Surrogate-model predictions

ML-predicted HSE06 predicts that the Ni interstitial with Fe at a site normally held by Be as its nearest neighbour in wurtzite BeO (remark: shallow levels aren't counted) has a location of ε(+2/+1) above the valence band edge of 2.73 eV. ML-estimated HSE06 gives Sc on the Zr sublattice with the Na_i defect as its nearest neighbour in zircon, ZrSiO4 a reaction energy gain for Sc_Zr(-1) + Na_i(-1) → Sc_Zr–Na_i(-2) of -0.08 eV. ML-predicted HSE06 predicts that a complex of a Nb atom occupying a Hf site and a Cu atom at an interstitial site in monoclinic HfO2 (remark: shallow levels aren't counted) has a (0/-2) level measured from the valence band maximum of 5.13 eV. estimated HSE06 predicts that the -1 state of Mn_C with a neighbouring V_C in C (Fd-3m) (diamond-cubic) has an energy barrier for diffusion (excluding formation) of 7.91 eV.